Estimates from a network trained on simulations for materials that may not exist (not first-principles results):

compound, space group, case, functional, remark, result
triclinic Ag₉TlCsP₃Se₁₄, P-1, -, ML-r²SCANh, -, total (electronic + ionic) dielectric constant 13.4
monoclinic C₁₇H₁₄ClBrO, P2₁, -, ML-r²SCAN+rVV10, -, mh* 8.5 m_0
Ga₀.₂₅In₀.₇₅P/In₀.₅Ga₀.₅As₀.₈₇₅Sb₀.₁₂₅ interface on GaSb(001), -, -, ML-HSE06+SOC, this method failed a lab check, conduction band offset of In₀.₅Ga₀.₅As₀.₈₇₅Sb₀.₁₂₅ with respect to In₀.₇₅Ga₀.₂₅P -0.35 eV
zincblende AlN, -, "Eu at the Al position, in the growth that favours it most", ML-r²SCAN+rVV10 with HSE06 band edges, further charges may be stable, midgap formation energy 3.10 eV